Surrogate-model predictions

[surrogate r2SCAN+rVV10] orthorhombic Cu₃Ge(001)/cubic HfN(100) interface: work of separation = 2.17 J/m²
[surrogate r2SCAN+rVV10] tetragonal TaAs(001)/rhombohedral LiTaO₃(112̄0) interface (remark: this method failed a lab check: work of separation): work of separation = 2.32 J/m²
[surrogate r2SCAN+rVV10] 1T-PtTe₂(0001)/orthorhombic ZrSi(001) interface: work of separation = 1.29 J/m²
[surrogate r2SCAN+rVV10] Fddd TiSi2(111) on Pnnm Pd2B(101): work of separation = 2.67 J/m²
[surrogate r2SCAN+rVV10] Pnma Pt3Ge2(001) on Pc Ag2ZnSiS4(010) (remark: this method failed a lab check: work of separation): work of separation = 0.71 J/m²
[surrogate r2SCAN+rVV10] Ta(110) coating on ThO₂(111) (remark: this method failed a lab check: a work of adhesion's change between two substrates): work of separation = 1.54 J/m²
[surrogate r2SCAN+rVV10] rhombohedral Ni₃Se₂(101̄1)/TaN(112̄0) [P6̄2m] interface: work of separation = 1.04 J/m²
[surrogate r2SCAN+rVV10] bcc Cr(110)/tetragonal KrF₂(101) interface (remark: this method failed a lab check: work of separation): work of separation = 9.31 J/m²
[surrogate r2SCAN+rVV10] face-centered cubic Rh(110)/cubic Ge(110) interface (remark: this method failed a lab check: work of separation): work of separation = 3.97 J/m²
[surrogate r2SCAN+rVV10] ε-Ni₃N(0001)/monoclinic TiO(001) interface: work of separation = 3.62 J/m²
[surrogate r2SCAN+rVV10] B3 AlSb(110)/tetragonal MgH₂(110) interface: work of separation = 0.89 J/m²
[surrogate r2SCAN+rVV10] orthorhombic YSi(010)/rhombohedral InGaZnO₄(112̄0) interface (remark: this method failed a lab check: work of separation): work of separation = 2.66 J/m²